# Surrogate-model predictions for known or invented materials

ML-r2SCAN meta-GGA run on MgBF6 in P312 finished: max. phononic bandgap width = 213 cm^-1
ML-r2SCAN+U run on SrMnB2O5 in Pbca finished: max. phononic bandgap width = 215 cm^-1
ML-r2SCAN meta-GGA run on Ag3Hg4F12 in Im-3 finished: max. phononic bandgap width = 23 cm^-1
ML-r2SCAN meta-GGA run on CoZr6P2 in Amm2 finished: max. phononic bandgap width = 21 cm^-1
ML-r2SCAN meta-GGA run on RbF in P42/mcm finished: max. phononic bandgap width = 9 cm^-1
ML-r2SCAN meta-GGA run on IrSr2C in Immm finished: max. phononic bandgap width = 525 cm^-1
ML-r2SCAN meta-GGA run on GaSn2SbO6 in P21/c finished: max. phononic bandgap width = 13 cm^-1
ML-r2SCAN meta-GGA run on CuMgS2O8 in P21/c finished: max. phononic bandgap width = 267 cm^-1
ML-r2SCAN+rVV10 run on ZnCa2SbAs in P21/m finished: max. phononic bandgap width = 16 cm^-1
ML-r2SCAN meta-GGA run on HfCO4 in I222 finished: max. phononic bandgap width = 360 cm^-1
ML-r2SCAN meta-GGA run on MgTaAlZnO6 in P-1 finished: max. phononic bandgap width = 16 cm^-1
ML-r2SCAN meta-GGA run on Br7N10I in P-31m finished: max. phononic bandgap width = 779 cm^-1
ML-r2SCAN meta-GGA run on Li2PaSSe6 in P-1 finished: max. phononic bandgap width = 19 cm^-1
ML-r2SCAN+U run on MnCoTeI6 in P212121 finished: max. phononic bandgap width = 20 cm^-1
ML-r2SCAN+rVV10 run on C3H6LiO7P in P-1 finished: max. phononic bandgap width = 1261 cm^-1
ML-r2SCAN meta-GGA run on GaSc3O6 in Cmc21 finished: max. phononic bandgap width = 6 cm^-1
ML-r2SCAN+rVV10 run on CaBaTeS in R3m finished: max. phononic bandgap width = 0 cm^-1
ML-r2SCAN+rVV10 run on RaCaMgAs2 in Cmc21 finished: max. phononic bandgap width = 11 cm^-1
ML-r2SCAN+U run on Ga2VTbO6 in P-1 finished: max. phononic bandgap width = 11 cm^-1
ML-r2SCAN meta-GGA run on NH4ZrSnF7 in Pmna finished: max. phononic bandgap width = 1927 cm^-1
ML-r2SCAN meta-GGA run on PbCoSn in P-62m finished: max. phononic bandgap width = 9 cm^-1
ML-r2SCAN meta-GGA run on VCdSeO6 in P-31c finished: max. phononic bandgap width = 18 cm^-1
ML-r2SCAN meta-GGA run on Rb2SrMgP2O8 in P-3 finished: max. phononic bandgap width = 357 cm^-1
ML-r2SCAN+rVV10 run on GaAgOSe in I212121 finished: max. phononic bandgap width = 123 cm^-1